Surrogate-model predictions for real and hypothetical materials (not simulated directly).

ML-r2SCAN+rVV10 gives a two-layer CsC2Te2O6F6 slab (remark: this method failed a lab check) an energy per unit area required to separate the layers of 0.23 J m-2.
ML-r2SCAN+rVV10 predicts that a two-layer BiI2Se slab (remark: this method failed a lab check) has an energy per unit area required to separate the layers of 0.22 J m-2.
ML-r2SCAN+rVV10 gives a two-layer PdSe slab (remark: this method failed a lab check) an energy per unit area required to separate the layers of 0.57 J m-2.
ML-r2SCAN+rVV10 predicts that a two-layer BiSbS3 slab (remark: this method failed a lab check) has an energy per unit area required to separate the layers of 0.28 J m-2.
ML-r2SCAN+rVV10 gives a two-layer SbCuP2Se6 slab (remark: this method failed a lab check) an energy per unit area required to separate the layers of 0.28 J m-2.
ML-r2SCAN+rVV10 gives bilayer InSBr (remark: this method failed a lab check) an energy per unit area required to separate the layers of 0.20 J m-2.
ML-r2SCAN+rVV10 gives bilayer Bi2SeTe2 (remark: this method failed a lab check) an energy per unit area required to separate the layers of 0.30 J m-2.
ML-r2SCAN+rVV10 gives bilayer TbS3 (remark: this method failed a lab check) an energy per unit area required to separate the layers of 0.35 J m-2.